Estimates for ideal, clean interfaces

formula, functional, remark, work of separation [J/m²]
Ti₃AlN(100)/KAs(001) junction, surrogate r²SCAN+rVV10, this method failed a lab check: work of separation, 0.66